platinum(001) on an α-cristobalite-structured silica(001) substrate by ML-r²SCAN+rVV10 with HSE06 band edges -> barrier height ΦBn 4.06 eV
a-SiAlTaOxNy (Si:Al:Ta = 51:36:13, O:N = 64:36) by ML-r²SCAN (remark: a learned potential made the glass) -> ΔEf -2.23 eV atom⁻¹
amorphous In74Si16Sn10 oxide by ML-r²SCAN (remark: a learned potential made the glass) -> zero-frequency dielectric constant 14.1
cubic titanium nitride (100) covered by orthorhombic tin sesquisulfide (001) by ML-r²SCAN+rVV10 (remark: this method failed a lab check) -> W_sep 0.72 J m⁻²
ordered Si2.5Ge2.5Te6 [Cmcm, #63] by ML-r²SCAN+D4 -> formation enthalpy 0.01 eV atom⁻¹
a-Ti0.51Zn0.29Nb0.2O1.81 by ML-r²SCAN+rVV10 (remark: a learned potential made the glass) -> energy of formation -2.84 eV atom⁻¹
a-Ge0.13Si0.21Sb0.24Te0.42 by ML-r²SCAN with HSE06's shift (remark: a learned potential made the glass; this method failed a lab check) -> estimated Tauc gap 0.62 eV
R-3m TlBiTe2(10-14) on Pmn21 Ag3PS4(110) by ML-r²SCAN+rVV10 with HSE06 band edges -> valence band offset (TlBiTe2 relative to Ag3PS4) 0.77 eV
a-AlNbO4/silicon heterojunction by ML-r²SCAN with hybrid band edges (remark: a learned potential made the glass; this method failed a lab check) -> ΔEc (AlNbO4 relative to Si) 0.45 eV
Ti2C (dititanium carbide) [P-3m1, #164], (01-11) surface by ML-r²SCAN -> work function 3.97 eV
Mg2MnZrO6 [P21/c] by ML-HSE -> estimated E_gap 3.64 eV
La2SeBr2 [R-3m, #166] by ML-r²SCAN+rVV10 -> formation enthalpy -2.16 eV atom⁻¹
Ba6PtTi2O12Br2 [P-3m1, #164] by ML-r²SCAN -> mh* 7.4 m_e
Cs2HfTe3 [P2_1/c, #14] by ML-HSE -> estimated E_gap 0.95 eV
La2CeTh4O13 [P1, #1] by ML-r²SCAN -> bulk modulus 170 GPa
Mg2Ag2Al [Immm, #71] by ML-r²SCAN -> bulk modulus 70 GPa
ω-hafnium, isolated Sc impurity by ML-r²SCAN -> enthalpy of dissolution of the solute from its elemental form 0.03 eV
La3Bi5(133) surface [Fdd2, #43] by ML-r²SCAN -> E_surf 0.61 J m⁻²
a-Ga0.07Ge0.13Te0.14Se0.66 by ML-r²SCAN+D3 (remark: a learned potential made the glass) -> estimated band gap Eg excluding band-tail states 1.39 eV
a-Ti0.18Si0.07As0.18Se0.57 by ML-r²SCAN (remark: a learned potential made the glass) -> zero-frequency dielectric constant 12.6
a-Hf0.53Y0.45La0.02O1.765 by ML-r²SCAN+rVV10 (remark: a learned potential made the glass) -> energy of formation -3.77 eV atom⁻¹
Li2BaSiS4 [I-42m, #121], Si-on-Li antisite defect, under the most favorable growth conditions for the defect by ML-r²SCAN with HSE06 band edges (remark: further charges may be stable) -> defect formation energy with EF halfway between the VBM and CBM 2.01 eV
aluminum phosphide (001) covered by Cr3Ga by ML-r²SCAN with HSE06 band edges (remark: this method failed a lab check) -> barrier height ΦBn 0.66 eV
hexagonal ScAl3C3(0001) on top of rhombohedral Y6WO12(01-12) by ML-r²SCAN+rVV10 with HSE06 band edges -> valence band offset (ScAl3C3 relative to Y6WO12) 4.01 eV